Machine-learning estimates, not calculations

[ML-predicted r2SCAN+rVV10] FeSi (110)/Ba2ZnN2 (110) interface: work of interfacial separation = 1.92 J m-2
[ML-predicted r2SCAN+rVV10] SnO (001)/CuAlTe2 (001) interface: work of interfacial separation = 0.25 J m-2
[ML-predicted r2SCAN+rVV10] AlInAs2 (100) [zincblende (110)]/P2O5 (100) interface: work of interfacial separation = 0.27 J m-2
[ML-predicted r2SCAN+rVV10] ZrGe (110)/Bi2SiO5 (100) interface (remark: this method failed a lab check: work of separation): work of interfacial separation = 2.3 J m-2
[ML-predicted r2SCAN+rVV10] F-43m ScNiSb(110) on Pnma LaLuO3(001): work of interfacial separation = 2.04 J m-2
[ML-predicted r2SCAN+rVV10] ScAlO3 (100)/CsF (110) interface: work of interfacial separation = 0.84 J m-2
[ML-predicted r2SCAN+rVV10] YScO3 (001)/LaInO3 (100) interface: work of interfacial separation = 2.75 J m-2
[ML-predicted r2SCAN+rVV10] Pd (001) on a Mo-terminated Mo3Si (001) substrate (remark: this method has passed no lab check, and failed one on pairs that react): work of separation (WoS) = 4.42 J m-2